Machine-learning estimates, not calculations

We ran surrogate r2SCAN+rVV10 on a rhombohedral Pt2Te3 (0001)/cubic Rb2PbCl6 (111) junction (remark: this method failed a lab check: work of separation) and found that its ideal work of separation (W_sep) is 0.27 J m-2.
When a TiSi2 (010) (Cmcm)/fcc Ac (111) junction is calculated with surrogate r2SCAN+rVV10, the ideal work of separation (W_sep) is 2.52 J m-2.
When a cubic Ba3SnO (111)/cubic ZnS (111)A junction is calculated with surrogate r2SCAN+rVV10 (remark: this method failed a lab check: work of separation), the ideal work of separation (W_sep) is 1.58 J m-2.
We ran surrogate r2SCAN+rVV10 on Cr (110)/Na2O (110) (antifluorite type) (remark: this method failed a lab check: a work of adhesion's change between two substrates) and found that its separation work is 1.54 J m-2.
We ran surrogate r2SCAN+rVV10 on a cubic CoSi2 (110)/tetragonal TiAl (110) junction and found that its ideal work of separation (W_sep) is 3.48 J m-2.
When Pm-3m BaMoO3(111) on Fm-3m Au(111) is calculated with surrogate r2SCAN+rVV10, the ideal work of separation (W_sep) is 2.49 J m-2.
When a cubic MgSe2 (100)/tetragonal MgF2 (100) junction is calculated with surrogate r2SCAN+rVV10, the ideal work of separation (W_sep) is 0.72 J m-2.
When a tetragonal ZrS (001)/tetragonal Ta4N5 (001) junction is calculated with surrogate r2SCAN+rVV10, the ideal work of separation (W_sep) is 1.21 J m-2.
We ran surrogate r2SCAN+rVV10 on P6/mmm La10Si8O3(10-10) on Pmmn Cu3Ge(100) and found that its ideal work of separation (W_sep) is 2.11 J m-2.
We ran surrogate r2SCAN+rVV10 on a cubic YPt3 (100)/tetragonal PbTiO3 (100) junction (remark: this method failed a lab check: work of separation) and found that its ideal work of separation (W_sep) is 2.83 J m-2.
When a stannite Cu2CdGeTe4 (110)/cubic BaF2 (110) junction is calculated with surrogate r2SCAN+rVV10, the ideal work of separation (W_sep) is 0.44 J m-2.
When Fm-3m ScB12(111) on P63/mmc Be(0001) is calculated with surrogate r2SCAN+rVV10, the ideal work of separation (W_sep) is 4.39 J m-2.
When a tetragonal FePt (100)/hexagonal Ru (10-11) junction is calculated with surrogate r2SCAN+rVV10, the ideal work of separation (W_sep) is 4.97 J m-2.
When an orthorhombic Ta3N5 (001)/triclinic HfZrO4 (110) [baddeleyite (110)] junction is calculated with surrogate r2SCAN+rVV10, the ideal work of separation (W_sep) is 2.51 J m-2.
We ran surrogate r2SCAN+rVV10 on a tetragonal WSi2 (101)/orthorhombic CoGe2 (110) junction and found that its ideal work of separation (W_sep) is 3.06 J m-2.
When a tetragonal Fe2B (001)/hexagonal Ho (10-10) junction is calculated with surrogate r2SCAN+rVV10, the ideal work of separation (W_sep) is 3.96 J m-2.
We ran surrogate r2SCAN+rVV10 on a monoclinic Pd7Se2 (100)/cubic TiIr3 (110) junction and found that its ideal work of separation (W_sep) is 3.8 J m-2.
We ran surrogate r2SCAN+rVV10 on a tetragonal RuIn3 (101)/cubic Y2Ti2O7 (110) junction and found that its ideal work of separation (W_sep) is 1.12 J m-2.
We ran surrogate r2SCAN+rVV10 on R-3c GaF3(01-12) on R-3 MgTiO3(01-12) and found that its ideal work of separation (W_sep) is 1.7 J m-2.
We ran surrogate r2SCAN+rVV10 on a TaN (10-10) (P-6m2)/sillenite Bi12SiO20 (110) junction (remark: this method failed a lab check: work of separation) and found that its ideal work of separation (W_sep) is 1.1 J m-2.
We ran surrogate r2SCAN+rVV10 on a SiO2 (001) (P41212)/rhombohedral BaSnF6 (01-12) junction and found that its ideal work of separation (W_sep) is 2.15 J m-2.
When a tetragonal HfH2 (101)/orthorhombic RuP2 (010) junction is calculated with surrogate r2SCAN+rVV10 (remark: this method failed a lab check: work of separation), the ideal work of separation (W_sep) is 2.55 J m-2.
We ran surrogate r2SCAN+rVV10 on an orthorhombic SrZnO2 (001)/zircon-type HfSiO4 (100) junction and found that its ideal work of separation (W_sep) is 2.38 J m-2.
We ran surrogate r2SCAN+rVV10 on Pm-3m YAg(110) on P6/mmm TaB2(10-12) and found that its ideal work of separation (W_sep) is 3.34 J m-2.
We ran surrogate r2SCAN+rVV10 on a L12 ThRh3 (110)/hexagonal SrCuAs (10-12) junction (remark: this method failed a lab check: work of separation) and found that its ideal work of separation (W_sep) is 2.71 J m-2.
When an anti-ThCr2Si2-type Gd2BiO2 (001)/ilmenite-type CaSnO3 (10-14) junction is calculated with surrogate r2SCAN+rVV10 (remark: this method failed a lab check: work of separation), the ideal work of separation (W_sep) is 2.8 J m-2.
We ran surrogate r2SCAN+rVV10 on Pm-3m Pd3Sn(111) on P-3m1 MgI2(0001) (remark: this method failed a lab check: work of separation) and found that its ideal work of separation (W_sep) is 0.39 J m-2.
We ran surrogate r2SCAN+rVV10 on a tetragonal Mo2B (101)/α-SnWO4 (010) junction (remark: this method failed a lab check: work of separation) and found that its ideal work of separation (W_sep) is 1.84 J m-2.
When a FeB-type ZrGe (110)/hexagonal GaN (11-20) junction is calculated with surrogate r2SCAN+rVV10 (remark: this method failed a lab check: work of separation), the ideal work of separation (W_sep) is 1.82 J m-2.
We ran surrogate r2SCAN+rVV10 on Ag (111)/Si3N4 (0001) (α-silicon nitride structure) (remark: this method failed its lab check) and found that its separation work is 0.79 J m-2.
When a cubic HfRu (111)/cubic CoSi2 (111) junction is calculated with surrogate r2SCAN+rVV10, the ideal work of separation (W_sep) is 4.23 J m-2.
When Fm-3m ZrC(100) on Pna21 ZnGeN2(100) is calculated with surrogate r2SCAN+rVV10 (remark: this method failed a lab check: work of separation), the ideal work of separation (W_sep) is 2.06 J m-2.